Learned estimates of DFT results:

ML-r²SCAN run on In₅Ti₄Hf (No. 123) finished: phonon-limited resistivity at 300 K = 28 μΩ cm